| Formula | Space group | Functional | Remark | Highest zone-center phonon frequency [cm⁻¹] |
|---|---|---|---|---|
| Sr3Al4Rh2O12 | P-1 | ML-r²SCANh | without LO-TO splitting | 864 |
| LuYGaAlO6 | P-1 | ML-HSE06 | without LO-TO splitting | 726 |
| RbScMo<sub>2</sub>O<sub>8</sub> | C2/m, no. 12 | ML-r2SCAN | without LO-TO splitting | 980 |
| MnMoO4 | C2/m | ML-r²SCAN+U | without LO-TO splitting | 964 |
| Ti<sub>4</sub>Zn<sub>16</sub>Si<sub>7</sub>Pb<sub>3</sub>O<sub>41</sub> | R3m, no. 160 | ML-r2SCAN | without LO-TO splitting | 998 |
| Li2Sn2S5 | C2/c | ML-r²SCAN+rVV10 | without LO-TO splitting | 387 |
| SrEu<sub>2</sub>(BN<sub>2</sub>)Br<sub>3</sub> | Fd-3m, no. 227 | ML-r2SCAN | without LO-TO splitting | 1556 |
| Rb<sub>8</sub>PbO<sub>6</sub> | R-3, no. 148 | ML-r2SCAN | without LO-TO splitting | 441 |
| Pd5Cu2 | C2/c | ML-r2SCAN | without LO-TO splitting | 235 |
| CaWO<sub>3</sub>F<sub>2</sub> | Pmn2<sub>1</sub>, no. 31 | ML-HSE06 | without LO-TO splitting | 1009 |
| LiGaS2 | I41/amd | ML-r2SCAN | without LO-TO splitting | 326 |
| Ca<sub>4</sub>NiO<sub>5</sub> | C2/m, no. 12 | ML-r²SCAN+U | without LO-TO splitting | 495 |